# Neural-network predictions for materials that may not exist

[ML-r2SCAN] Al₄Ga₇ in P6̄m2: shear modulus = 12 GPa
[ML-r2SCAN] Ti2Ga on InAs(001): interface energy = 0.2 J/m²
[ML-r2SCAN] SrGaGePd₉ in C2/c: plasma frequency = 3.4 eV
[ML-r2SCAN, quasi-harmonic to first order] Zr2Ti2Si7Ge in Pmmm: mean linear thermal expansion at 300 K by r2SCAN = 10 10⁻⁶/K